Properties predicted by machine learning for materials that may not exist.

ZrCo₃Al₂ (No. 164) / ML-r2SCAN / free-carrier plasma frequency 2.99 eV
RuMn₅As₄ (No. 123) / ML-r2SCAN / free-carrier plasma frequency 3.27 eV
Nb₃Rh₃Al (No. 2) / ML-r2SCAN / free-carrier plasma frequency 3.04 eV
ScRh3B4 (P63/m) / ML-r2SCAN / free-carrier plasma frequency 1.93 eV